Task: estimate the ML-DFT (r2SCAN) result for the silver ruthenium oxide AgRu7O16 (P1, #1).
Answer: bulk elastic modulus 205 GPa

Task: estimate the ML-HSE06+SOC result for ZnSe/GaAs0.25Sb0.75 on AlAs(001) (remark: this method failed a lab check).
Answer: conduction band discontinuity ΔEc (positive if higher in GaAs0.25Sb0.75) 0.08 eV

Task: estimate the ML-r²SCAN+rVV10 result for the Pm-3m TmTl(100)/I-42m Zr3GeO8(101) interface (remark: this method failed a lab check).
Answer: work of separation (WoS) 3.33 J/m²

Task: estimate the ML-DFT (r2SCAN) result for K2ZnH2F2 (I4/mmm, #139).
Answer: effective mass (holes) 1.15 mₑ

Q: What does ML-DFT (r2SCAN) give for amorphous Si52Ge31Cu17 oxide (remark: a learned potential made the glass)?
A: The static dielectric constant ε0 is 5.13.

Task: estimate the ML-DFT (r2SCAN) result for an Os3Ti/a-SiO2 gate stack (remark: a learned potential made the glass).
Answer: ideal work of separation with unrelaxed surfaces 1.71 J/m²

Q: What does ML-DFT (r2SCAN) give for a (221) slab of Pt3Zn intermetallic (Pm-3m, #221)?
A: The work function φ is 5.03 eV.

Q: What does ML-HSEsol give for the barium zirconium tin sulfide BaZr2SnS6 (Pmn2_1, #31) (remark: without LO-TO splitting)?
A: The maximum zone-center phonon frequency (no LO-TO splitting) is 384 1/cm.

Task: estimate the ML-r²SCAN+rVV10 result for B13Te10S3 (R3, #146) (temperature: 300).
Answer: average lattice thermal conductivity κL at 300 K without isotope scattering (Boltzmann transport equation, r2SCAN) 22.6 W/(m K)

Q: What does ML-r²SCAN with HSE06's shift give for amorphous indium-arsenic-selenium (33 at.% In, 28 at.% As and 39 at.% Se) (remark: a learned potential made the glass; this method failed a lab check)?
A: The estimated Tauc bandgap Eg is 0.88 eV.

Task: estimate the ML-DFT (r2SCAN) result for the barium magnesium fluoride Ba6Mg11F34 (P-1, #2).
Answer: average lattice thermal conductivity κL at 300 K without isotope scattering (Boltzmann transport equation, r2SCAN) 1.69 W/(m K)

Task: estimate the ML-hybrid DFT (HSE06) result for amorphous Ge20As9Se71 (remark: a learned potential made the glass).
Answer: estimated band gap excluding tail states 2.38 eV

Q: What does an ML model of a dielectric-dependent hybrid+SOC give for KNbO3/KTa0.5Sb0.5O3 on NdScO3(001) (remark: this method failed a lab check)?
A: The valence band discontinuity ΔEv (positive if higher in KNbO3) is 0.52 eV.

Q: What does ML-DFT (r2SCAN) give for the zinc gallium tin phosphide ZnGa2SnP4 (I-4, #82)?
A: The bulk elastic modulus is 80 GPa.

Q: What does ML-r²SCAN+U give for NbMn(FeO3)2 (P-1) (at 300 K)?
A: The lattice thermal conductivity without isotope scattering is 5.1 W/(m K).

Task: estimate the ML-r²SCAN+U result for a (001) slab of copper tungsten oxide CuWO4 (P-1, #2).
Answer: surface energy per unit area 0.53 J/m²

Q: What does ML-r²SCAN+rVV10 give for the lithium tantalum tungsten sulfide LiTaWS4 (Cmcm, #63)?
A: The shear modulus is 47.3 GPa.

Task: estimate the ML-DFT (r2SCAN) result for MgCdSi2Sb4 (I-4, #82).
Answer: average lattice thermal conductivity κL at 300 K without isotope scattering (Boltzmann transport equation, r2SCAN) 7.3 W/(m K)

Q: What does ML-DFT (r2SCAN) give for a (40-1) slab of copper zinc niobium oxide Cu3Zn2NbO6 (C2/m, #12)?
A: The surface energy per unit area is 0.70 J/m².

Task: estimate the ML-DFT (r2SCAN) result for Zn3P3N7 (P2/c, #13) (T/K = 300).
Answer: lattice thermal conductivity without isotope scattering 13.4 W/(m K)

Q: What does ML-DFT (r2SCAN) give for the (101) surface of Cr3Bi2Al (P4/mmm)?
A: The work function φ is 4.16 eV.

Q: What does ML-DFT (r2SCAN) give for a CaZrTeO6(0001) slab (P312, #149)?
A: The surface energy per unit area is 0.82 J/m².

Q: What does ML-B3LYP give for CeSc3BeFe2N7 (P1, #1) (remark: without LO-TO splitting)?
A: The maximum zone-center phonon frequency (no LO-TO splitting) is 745 1/cm.

Task: estimate the ML model of the study of adsorption in HSE06 (starting from r²SCAN's structures) result for the (121) surface of RbGa2As2 (P21/c).
Answer: adsorption energy E_ads of S at the HSE06 level -0.52 eV

Q: What does ML-DFT (r2SCAN) give for amorphous nickel-phosphorus-nitrogen (35 at.% Ni, 22 at.% P and 43 at.% N) (remark: a learned potential made the glass; the modulus is about 15% above a fully relaxed glass's)?
A: The modulus of elasticity is 114 GPa.

Q: What does ML-hybrid DFT (HSE06) give for Li on Be's site in BeAu2Se3S (P321) (remark: further charges may be stable)?
A: The charge-state transition level (-/0) referenced to the VBM is 0.12 eV.

Task: estimate the ML-HSE06 with spin-orbit coupling result for KNa2Bi (Fm-3m).
Answer: estimated band gap 0.38 eV

Q: What does ML-DD-RSH-CAM give for an oxygen interstitial in GaSiAsO5 (Cmcm, #63) (remark: further charges may be stable)?
A: The charge-state transition level (0/+) referenced to the VBM is 2.17 eV.

Q: What does ML-DFT (PBEsol) give for Mg4Pd5Sn4 intermetallic (P-43m, #215)?
A: The enthalpy of formation is -0.56 eV/atom.

Q: What does ML-DFT (r2SCAN) give for amorphous cobalt-chromium-boron alloy (82 at.% Co, 3 at.% Cr and 15 at.% B) (remark: a learned potential made the glass)?
A: The formation energy per atom (E_form) is 0.08 eV/atom.

Q: What does an ML model of a learned potential give for a-Si-Ta-Y-O (cation ratio Si:Ta:Y = 68:30:2)?
A: The mass per unit volume is 3.69 g/cm3.

Q: What does ML-hybrid DFT (HSE06) give for KAlSi4Te10 (I-4, #82)?
A: The high-frequency dielectric constant ε∞ is 5.45.